magnesium gallium tin phosphide MgGa2SnP4 (space group P3c1, trigonal), temperature: 300 | ML-r2SCAN meta-GGA | mean lattice thermal conductivity with one isotope of each element at 300 K by the Boltzmann equation in r2SCAN: 30.1 W/(m K)
hafnium rhodium oxide HfRhO4 (space group Cmmm, orthorhombic) | ML-r2SCAN+U | bulk modulus: 230 GPa